At the ML-r2SCAN level, GaPtRh (C2/m, No. 12) shows a modulus of rigidity (G) of 78 GPa. According to ML-r2SCAN+rVV10 with HSE06 band edges, S vacancy in Ge5Se4S (Imm2) (remark: further charges may be stable) has a (-/0) charge transition level above the VBM of 0.07 eV.